# Output of a DFT surrogate for known or invented materials (not calculations)

ML-DFT-r2SCAN predicts that Hf3Mn4Ge4 (space group Immm) has a Pugh's ratio B/G of 1.53.
ML-r²SCAN+rVV10 predicts that LuScSb (space group P4/nmm) has a Pugh's ratio B/G of 1.65.
ML-DFT-r2SCAN gives La3HfRh4 (space group P4/mmm) a Pugh's ratio B/G of 4.79.
ML-r²SCAN+rVV10 gives Pd2PtGa6 (space group P-31m) a Pugh's ratio B/G of 5.53.
ML-DFT-r2SCAN gives Y6Al15Ga8Ag10C15 (space group Pm) a Pugh's ratio B/G of 1.73.
ML-DFT-r2SCAN predicts that Y4Ni2RhIn (space group R-3m) has a Pugh's ratio B/G of 2.61.
ML-DFT-r2SCAN gives Lu4ZnCu3Ag2 (space group I41/amd) a Pugh's ratio B/G of 2.60.
ML-DFT-r2SCAN gives Mg2CdO2(SeO4) (space group P21) a Pugh's ratio B/G of 2.45.
ML-DFT-r2SCAN gives AgGa5Ru4 (space group P4/mmm) a Pugh's ratio B/G of 2.61.
ML-r²SCAN+rVV10 predicts that TlScS2 (space group R-3m) has a Pugh's ratio B/G of 1.75.
ML-DFT-r2SCAN predicts that MgPd4Ga (space group Cmmm) has a Pugh's ratio B/G of 3.64.
ML-DFT-r2SCAN gives Mg4In4Cu3Ni3 (space group R3m) a Pugh's ratio B/G of 2.33.
ML-DFT-r2SCAN gives Ga4Sb2S9 (space group Pbam) a Pugh's ratio B/G of 1.40.
ML-DFT-r2SCAN gives AgV3O8 (space group P-1) a Pugh's ratio B/G of 2.09.
ML-r²SCAN+rVV10 predicts that FeOCl-type hafnium nitride chloride has a Pugh's ratio B/G of 1.40.
ML-DFT-r2SCAN predicts that ZrTiS (space group P4/nmm) has a Pugh's ratio B/G of 1.85.